This document contains no calculations or measurements, only machine-learned estimates of what each named method would give. Some random noise has been added.

As for the Cd (hcp)/Si(111) heterointerface hosting the H interstitial (remark: an idealized interface), the interfacial dopant segregation energy with ML-estimated r2SCAN comes out at -0.8 eV.
For a system consisting of a complex of Te occupying one O site and a single Fe atom replacing Si at nearest-neighbour separation in Si2N2O (Cmc21), the ML-estimated HSE06 pairing energy (isolated neutral defects minus neutral pair, positive if bound) is about 1.81 eV.
For the Au(001)/LiYF4(112) (scheelite structure) boundary decorated with 1.2e15 F atoms per square centimetre (remark: this method failed a lab check: a work of adhesion's change between two substrates), we find the ML-estimated r2SCAN+rVV10 relaxed adhesion energy (work per area to split the interface, minimized over which surface keeps the impurity) to be about 0.50 J/m2.
If you need the segregation energy (energy change on moving the dopant from inside the semiconductor to its most stable interface site) for the Sn_Si substitutional defect at the buried interface of Cd (hcp)-covered Si(001) (remark: an idealized interface), ML-estimated r2SCAN gives -0.75 eV.
Based on ML-estimated r2SCAN+rVV10, the work of separation (relaxed, with the impurity staying on whichever surface gives the lower energy) for Co(0001) deposited over Ti at 1/4 monolayer coverage on Ti-ended tetragonal perovskite-type PbTiO3(100) (remark: this method failed a lab check: a work of adhesion's change between two substrates) is estimated at 2.62 J/m2.
We consider an extra Ti atom between lattice sites at the plane of contact between CuAl (relaxed from COD 9017528) and Si(111) (remark: an idealized interface), for which the ML-estimated r2SCAN segregation energy per dopant atom is -2.30 eV.
ML-estimated HSE06 predicts the capture energy (drop in energy on adding one neutral interstitial to the neutral cluster) for the vacancy-centred Se3V cluster in silicon with an interstitial O atom attached to be 1.3 eV.
ML-estimated HSE06 | the nearest-neighbour configuration of substitutional Sb on the N site and a single Co atom replacing B in bulk hexagonal BN | binding energy (separated minus paired, all defects neutral) | 2.9 eV
ML-estimated r2SCAN dopant segregation energy (best interface site relative to the semiconductor interior, negative if the interface is preferred) for a single Zn atom replacing Si located at the Si(110)/Ca5Ge3 (relaxed from COD 1525750) boundary (remark: an idealized interface): about -1.83 eV.
For an interstitial Ag atom where Ta5Si3 meets SiGe(001) (remark: an idealized interface), the ML-estimated r2SCAN bulk-to-interface transfer energy (dopant energy at the best interface site minus that in the semiconductor) is -2.3 eV.
System: a single N2BV defect in germanium (remark: all defects neutral); functional: ML-estimated HSE06; total vacancy-dopant binding energy: 3.40 eV.
The ML-estimated r2SCAN number for the interfacial work of separation (both surfaces relaxed, impurity retained by the one that binds it more strongly) of the Be(0001)-on-B-ended NbB2(0001) (aluminium diboride structure) interface carrying Al impurities at 1.2e15 cm⁻² (remark: not checked against measurements) is 2.48 J/m².
At the ML-estimated r2SCAN level, the best-site segregation energy (interface minus semiconductor interior) for the LaSn3 (relaxed from COD 5910073)/Si(110) interface with the Ga_Si substitutional defect (remark: an idealized interface) is -1.07 eV.
